Crystal, Symmetry, Method, Average electron effective mass [m₀]
Li2BeI4, Pnma, ML-r2SCAN+rVV10, 0.8
tetragonal CsYSe4, P4/nbm, ML-r2SCAN+rVV10, 0.5